Estimates from a network trained on simulations for known or invented materials

* PtSb(10-10)/hexagonal CdSe(11-20) Schottky contact: ML-r²SCAN+rVV10 with HSE06 band edges (remark: this method failed a lab check) hole barrier 1.19 eV
* ScY₂Zn₅ in I4/mmm: ML-r2SCAN meta-GGA lowest plasma frequency 2.98 eV
* Mg3MnO9Si5 in P-62m: ML-r2SCAN meta-GGA elastic constant (C13) 68 GPa
* Ca₆Ho₃Sc₂Ga₃₆Pd₉ in C2/c: ML-r2SCAN meta-GGA resistivity times mean free path 26.8 ×10⁻¹⁶ Ω m²
* Sr3AlSb3 in Cmce, S on Sb's site: ML-r²SCAN+rVV10 with HSE06 band edges (remark: further charges may be stable) transition level below conduction band (+1/0) 0.02 eV
* C₂₀O₂₈NiS₆ in P-1: ML-r²SCAN + spin-orbit coupling valence spin splitting 0.00 meV
* B₂AsP in P-4m2: ML-r2SCAN meta-GGA vibrational free energy (50 K) 91.8 meV/atom
* C₃H₁₈N₃K₃O₉Se₃ in R-3: ML-r²SCAN+rVV10 shifted to the HSE06 gap estimated onset above band gap 0.057 eV